Output of a DFT surrogate.

monolayer MoSi₂N₄ supported on Ta₂Se | ML-r2SCAN+rVV10 with HSE06 band edges (remark: this method failed a lab check) | n-SBH 0.29 eV
monolayer h-BN supported on Sn(100) | ML-r2SCAN+rVV10 with HSE06 band edges (remark: this method failed a lab check) | n-SBH 2.83 eV
monolayer TiS₃ supported on Ca₂N | ML-r2SCAN+rVV10 with HSE06 band edges (remark: this method failed a lab check) | n-SBH 0.13 eV
monolayer GaTe supported on ZrC(100) | ML-r2SCAN+rVV10 with HSE06 band edges (remark: this method failed a lab check) | n-SBH 0.49 eV